Formula & Space group & Method & Result \\
\hline
LiAl$_{2}$AgSn$_{2}$Te$_{8}$ & P-1 & ML-r2SCANh & electronic permittivity 7.88 \\
Li$_{2}$CrF$_{4}$ & P2$_{1}$/c & ML-hybrid DFT (HSE06) & electronic permittivity 2.13 \\
Zn$_{3}$GeAs$_{2}$S$_{2}$ & P-4m2 & ML-hybrid DFT (HSE06) & electronic permittivity 7.77 \\
Sr$_{24}$Hf$_{5}$TiO$_{36}$ & P-3 & ML-DFT (r2SCAN) & electronic permittivity 3.49 \\
Ac2Rb2SbAsO & I4mm & ML-hybrid DFT (HSE06) & electronic permittivity 6.82 \\
ScTiW$_{2}$O$_{10}$ & P1 & ML-r2SCAN+U+rVV10 and HSE06 & electronic permittivity 4.39 \\
calcium orthostannate (Ca$_{2}$SnO$_{4}$) & Pbam & ML-DFT (r2SCAN) & electronic permittivity 3.64 \\
V$_{2}$W$_{3}$O$_{14}$ & R32 & ML-hybrid DFT (HSE06) & electronic permittivity 4.34 \\
AsO(VO4) & P4/n & ML-DFT (r2SCAN) & electronic permittivity by r2SCAN 4.35 \\
fischesserite (Ag$_{3}$AuSe$_{2}$) & - & ML-DFT (r2SCAN) & electronic permittivity by r2SCAN 13.1 \\
Mg$_{3}$Be$_{2}$Zn$_{3}$Te$_{8}$ & Imm2 & ML-hybrid DFT (HSE06) & electronic permittivity 6.29 \\
RaCuSi$_{4}$O$_{10}$ & P4/ncc & ML-hybrid DFT (HSE06) & electronic permittivity 2.58 \\
MnTc2O8 & C2/m & ML-r2SCAN+rVV10 and HSE06 & electronic permittivity 4.29 \\
SrNi(AsO4)2 & C2/m & ML-hybrid DFT (HSE06) & electronic permittivity 4.19 \\
NbSbO$_{4}$ & P-1 & ML-DFT (r2SCAN) & electronic permittivity by r2SCAN 5.52 \\
Lu$_{2}$TeS$_{2}$ & Immm & ML-hybrid DFT (HSE06) & electronic permittivity 6.08 \\